Estimates for ideal, clean interfaces

1. RuSb$_{2}$(101)/PbS(100) junction: ML-estimated r2SCAN+rVV10 work per unit area to separate the interface into two free surfaces 0.9 J/m^2
2. I4/mmm PbF4(001) on R-3 CaPtF6(11-20): ML-estimated r2SCAN+rVV10 work per unit area to separate the interface into two free surfaces 0.55 J/m^2
3. NiSb(10$\bar{1}$1)/CrN(100) junction: ML-estimated r2SCAN+rVV10 (remark: this method failed a lab check: work of separation) work per unit area to separate the interface into two free surfaces 2.06 J/m^2
4. Mo$_{5}$Si$_{3}$(100)/BaNbO$_{3}$(110) junction: ML-estimated r2SCAN+rVV10 work per unit area to separate the interface into two free surfaces 1.92 J/m^2
5. HfC(100)/Ni$_{2}$Si(100) junction: ML-estimated r2SCAN+rVV10 work per unit area to separate the interface into two free surfaces 3.5 J/m^2
6. Ni$_{3}$Si(100)/Ag$_{2}$O(100) junction: ML-estimated r2SCAN+rVV10 (remark: this method failed a lab check: work of separation) work per unit area to separate the interface into two free surfaces 3.65 J/m^2
7. Cmce CoGe2(110) on C2/m Nb6C5(11-1): ML-estimated r2SCAN+rVV10 work per unit area to separate the interface into two free surfaces 3.54 J/m^2
8. Ag(111)/MgTe(11$\bar{2}$0) junction: ML-estimated r2SCAN+rVV10 (remark: this method failed a lab check: work of separation) work per unit area to separate the interface into two free surfaces 0.71 J/m^2
9. AuZn(111)/Bi$_{2}$SiO$_{5}$(100) junction: ML-estimated r2SCAN+rVV10 (remark: this method failed a lab check: work of separation) work per unit area to separate the interface into two free surfaces 1.31 J/m^2
10. AgMg(110) on NaTaO3(001) (orthorhombic perovskite structure): ML-estimated r2SCAN+rVV10 (remark: this method failed a lab check: a work of adhesion's change between two substrates) reversible work per unit area to separate the interface into two free surfaces 1 J/m^2
11. P42/m PdS(001) on P42/mnm NiF2(100): ML-estimated r2SCAN+rVV10 work per unit area to separate the interface into two free surfaces 0.48 J/m^2
12. Ima2 Ca2Al2O5(010) on P63mc AlN(10-10): ML-estimated r2SCAN+rVV10 work per unit area to separate the interface into two free surfaces 2.8 J/m^2
13. PaIr$_{3}$(110)/LaSeF(10$\bar{1}$2) junction: ML-estimated r2SCAN+rVV10 (remark: this method failed a lab check: work of separation) work per unit area to separate the interface into two free surfaces 2.21 J/m^2
14. tetragonal YSi$_{2}$(001)/Pt$_{2}$Si(100) junction: ML-estimated r2SCAN+rVV10 work per unit area to separate the interface into two free surfaces 2.93 J/m^2
15. Cr$_{3}$Si(110)/NdGa$_{2}$(10$\bar{1}$2) junction: ML-estimated r2SCAN+rVV10 work per unit area to separate the interface into two free surfaces 3.68 J/m^2
16. Fe$_{3}$Al$_{2}$Si$_{4}$(001)/V$_{3}$Si(100) junction: ML-estimated r2SCAN+rVV10 work per unit area to separate the interface into two free surfaces 4.54 J/m^2